glassy SiO₂–TiO₂ (66 mol% SiO₂, 34 mol% TiO₂) by ML-HSE06 (remark: a learned potential made the glass) -> predicted bandgap with tail states 4.75 eV
glassy Al₀.₉₂Ti₀.₀₈O₀.₉N₀.₄₂ by ML-HSE06 (remark: a learned potential made the glass) -> predicted bandgap with tail states 3.43 eV
glassy Si₀.₉Mg₀.₁O₁.₄₃N₀.₃₁ by ML-r²SCAN (remark: a learned potential made the glass) -> predicted bandgap with tail states 3.91 eV
glassy (SiO₂)₀.₅₀₅(MgO)₀.₂₈₆(Al₂O₃)₀.₀₉₉(SrO)₀.₁₁ by ML-r²SCAN (remark: a learned potential made the glass) -> predicted bandgap with tail states 4.33 eV
glassy Ga₅As₂Se₉₃ (at.%) by ML-r2SCAN+D3 (remark: a learned potential made the glass) -> predicted electronic gap not counting tail states 1.52 eV
glassy Si₀.₆Sr₀.₂₂Y₀.₁₈O₁.₅₇N₀.₀₈ by ML-r²SCAN (remark: a learned potential made the glass) -> predicted bandgap with tail states 4.08 eV
glassy Ge₇Si₅Te₇₇Se₁₁ (at.%) by ML-HSE06 (remark: a learned potential made the glass) -> predicted electronic gap not counting tail states 1.34 eV
amorphous Sb16Se60Te24 by ML-HSE06 (remark: a learned potential made the glass) -> predicted electronic gap not counting tail states 1.36 eV
amorphous 56.6SiO2-15.6Al2O3-27.7SrO (mol%) by ML-r²SCAN (remark: a learned potential made the glass) -> predicted bandgap with tail states 4.38 eV
glassy (Al₂O₃)₀.₃₉₅(La₂O₃)₀.₃₆(TiO₂)₀.₁₂₃(SiO₂)₀.₁₂₃ by ML-HSE06 (remark: a learned potential made the glass) -> predicted bandgap with tail states 5.01 eV
amorphous Si35Sc29Al23Y13 oxide by ML-r²SCAN (remark: a learned potential made the glass) -> predicted bandgap with tail states 4.37 eV
glassy Ta₀.₅₅Si₀.₃₅Y₀.₁O₁.₆₂N₀.₄ by ML-r²SCAN (remark: a learned potential made the glass) -> predicted bandgap with tail states 2.85 eV
glassy Si₁₆As₁₅Se₄₇S₂₂ (at.%) by ML-r2SCAN+D3 (remark: a learned potential made the glass) -> predicted electronic gap not counting tail states 2.11 eV
glassy (SiO₂)₀.₇₆₈(Y₂O₃)₀.₁₃(MgO)₀.₁₀₂ by ML-r²SCAN (remark: a learned potential made the glass) -> predicted bandgap with tail states 4.68 eV
amorphous Ge18Ga9Si3Se50S20 by ML-r2SCAN+D3 (remark: a learned potential made the glass) -> predicted electronic gap not counting tail states 1.78 eV
glassy As₁₄S₈₆ (at.%) by ML-HSE06 (remark: a learned potential made the glass) -> predicted electronic gap not counting tail states 3.04 eV